# Predictions of a model fitted to DFT for real and hypothetical materials (not calculations)

When antisite Ag on the Tl sublattice (Ag_{Tl}) in AgTlTe2 (I-42d) is calculated with ML-r2SCAN+rVV10 with HSE06 band edges (remark: further charges may be stable), the E(0/1-) - E_VBM is 0.07 eV.
We ran ML-r2SCAN+rVV10 on the SrYAg2Se(110) surface (P4/nmm) and found that its electron work function is 3.11 eV.
When the hexagonal WS2(0001)/orthorhombic Mg2SiO4(100) heterojunction is calculated with ML-r2SCAN+rVV10 with HSE06 band edges, the valence band offset of WS2 with respect to Mg2SiO4 is 1.10 eV.
When the SrCoN(11-20) surface (P6_222) is calculated with ML-r2SCAN meta-GGA, the specific surface energy is 1.03 J m⁻².
We ran ML-r2SCAN+rVV10 on the cubic LiZn(111)/rhombohedral Al2O3(01-12) interface (remark: this method failed a lab check) and found that its interface separation energy is 1.08 J m⁻².
We ran ML-r2SCAN meta-GGA on LuSc2 (P6_222) and found that its resistivity ρ at 300 K is 76 μΩ-cm.
We ran ML-r2SCAN+rVV10 on Te6Mo4SeS (P-1) and found that its estimated band gap is 0.26 eV.
When the V4Rh3Ir(110) surface (Cmce) is calculated with ML-r2SCAN meta-GGA, the electron work function is 4.35 eV.